LaGe4BiPtO9 in P-3, #147 was studied in ML-r²SCAN, where its K_0 equals 55 GPa.
Zr8Te10Ru2Pb in C2/m, #12 was studied in ML-r²SCAN, where its plasma energy equals 1.58 eV.
the Ni3Sn4(001)/In(001) interface was studied in ML-r2SCAN+rVV10 (remark: this method failed a lab check), where its W_sep equals 1.49 J/m^2.
YZn on top of GaN(000-1) was studied in ML-r2SCAN with HSE06 band edges (remark: this method failed a lab check), where its n-SBH equals 0.60 eV.
ScIn3 on top of c-BN(001) was studied in ML-r2SCAN with HSE06 band edges (remark: this method failed a lab check), where its n-SBH equals 2.99 eV.
Within ML-r2SCAN+rVV10 with HSE06 band edges, Si(110) with an Ag4SiO4(110) overlayer, fit 4 is found to have a valence band offset of Ag4SiO4 with respect to Si of -0.75 eV.
Within ML-r2SCAN+rVV10, Li3La2BiH6O12 in C2/m, #12 is found to have an electron band mass of 0.89 m0.
Within ML-r²SCAN, the (110) face of Sc2Si2O7 (scandium pyrosilicate) in C2/m, #12 is found to have a surface energy of 1.05 J/m^2.